Estimates for ideal, clean interfaces

ML-r2SCAN+rVV10 gives the ZrB2(11-20)/InF3(01-12) interface (remark: this method failed a lab check: work of separation) a work of interfacial separation of 1.76 J m-2. ML-r2SCAN+rVV10 gives the SrPd5(0001)/Ho(0001) interface a work of interfacial separation of 4.52 J m-2.